# Values estimated by a neural network for known or invented materials (not simulated directly)

When a dilute Si solute in Mn (I-43m) is calculated with ML-DFT (r2SCAN), the solution energy relative to the elemental solute is -0.95 eV.
When Sc3Zr2N5 (Im-3m, No. 229) is calculated with ML-DFT (r2SCAN), the predicted band gap is 0.00 eV.